At the ML-r2SCAN level, NiRu3Zn (Cmcm) shows an imaginary part of the dielectric constant due to interband transitions at 1.5 eV of 60.
At the ML-r2SCAN+U level, Fe2Si3O8 (P43212) shows a min(E_non-FM) − EFM of -3 meV per magnetic atom.